Approximate values: calculated results with some random noise added.

Within the approximate r2SCAN approximation, the lowest energy found relative to the nearest-neighbour configuration for defects 3.73 Å apart in charge state 0 for C on N's site next to Sn on Ga's site in wurtzite GaN (P63mc) takes the value 0.4 eV.
For Sn on Si's site next to Sn on Si's site in diamond cubic Si (Fd-3m), the lowest energy found relative to the nearest-neighbour configuration for defects 3.85 Å apart in charge state 0 expected from approximate r2SCAN is about 0.0 eV.
In the approximate r2SCAN description of a pair made of a substitutional phosphorus atom and a substitutional phosphorus atom in diamond cubic Si (Fd3̄m), the lowest energy found relative to the nearest-neighbour configuration for defects 5.45 Å apart in charge state +2 is -0.82 eV.
The value we adopt for the approximate r2SCAN lowest energy found relative to the nearest-neighbour configuration for defects 4.64 Å apart in charge state +1 of a pair made of a nitrogen dopant on an oxygen site and an oxygen monovacancy in m-ZrO₂ is 0.38 eV.
Approximate r2SCAN lowest energy found relative to the nearest-neighbour configuration for defects 4.01 Å apart in charge state 0 for Al on Ge's site next to Bi on Ge's site in diamond-cubic Ge (Fd-3m): 0.54 eV.
Within the approximate r2SCAN approximation, the lowest energy found relative to the nearest-neighbour configuration for defects 2.52 Å apart in charge state -1 for a pair made of a substitutional boron atom and a substitutional germanium atom in cubic diamond (C) takes the value about -1.28 eV.
Our approximate r2SCAN estimate of the lowest energy found relative to the nearest-neighbour configuration for defects 2.52 Å apart in charge state -1 for a pair made of a substitutional magnesium atom and a substitutional nitrogen atom in diamond (C) is 2.89 eV.
In this work, the lowest energy found relative to the nearest-neighbour configuration for defects 4.52 Å apart in charge state 0 for a pair made of a substitutional boron atom and a substitutional antimony atom in diamond cubic Si at the approximate r2SCAN level is 0.3 eV.
Our approximate r2SCAN estimate of the lowest energy found relative to the nearest-neighbour configuration for defects 2.95 Å apart in charge state +2 for a pair made of a substitutional germanium atom and a substitutional oxygen atom in diamond (C) is about 1.33 eV.
If you need the lowest energy found relative to the nearest-neighbour configuration for defects 4.47 Å apart in charge state -3 for a pair made of a carbon dopant on an oxygen site and a scandium dopant on a zirconium site in monoclinic ZrO₂, approximate r2SCAN gives -0.34 eV.
